Crystal  Space group  Case  Theory  Result
Br2Cd2Mn2OSe2  I4/mmm, tetragonal  evaluated at temperature T = 300 K  ML-r2SCAN  lattice thermal conductivity κ_pure of isotopically pure material 1.16 W m⁻¹ K⁻¹
zinc fluorozirconate (ZnZrF6)  Fm-3m, cubic  temperature: 300  ML-r2SCAN  isotopically pure average lattice thermal conductivity at 300 K (r2SCAN, BTE) 3.03 W m⁻¹ K⁻¹